Estimated by a model fitted to DFT

The K interstitial paired with one N atom in an interstitial position at nearest-neighbour distance in diamond cubic Si (Fd-3m) was studied in ML-estimated HSE06, where its defect-pair binding energy for K_i(+1) + N_i(0) → K_i–N_i(+1) equals 0.66 eV.
The Be_i-H_i pair in sinoite (Si2N2O) was studied in ML-estimated HSE06, where its binding energy evaluated at the valence band's top equals -1.23 eV.